Surrogate-model predictions

NiAl(110) on TiO2(001) (anatase structure) by ML-predicted r2SCAN+rVV10 (remark: this method failed a lab check: a work of adhesion's change between two substrates) → W_sep 1.2 J/m^2
Fm-3m Rh(110) on Cmc21 Ge2ON2(110) by ML-predicted r2SCAN+rVV10 (remark: this method failed a lab check: work of separation) → W_sep 2.3 J/m^2